Learned estimates of DFT results for known or invented materials (not calculations)

We ran ML-r²SCAN on Ni2Fe2N (#81) and found that its largest atomic magnetic moment is 2.92 Bohr magnetons. We ran ML-r²SCAN on Ca14Mn2SeO23 (#21) and found that its largest atomic magnetic moment is 2.51 Bohr magnetons. We ran ML-r2SCAN+U+rVV10 on BiCoF5 (#15) and found that its largest atomic magnetic moment is 2.61 Bohr magnetons. When YMnCr2Ge4O8 (#115) is calculated with ML-r²SCAN, the largest atomic magnetic moment is 3.84 Bohr magnetons.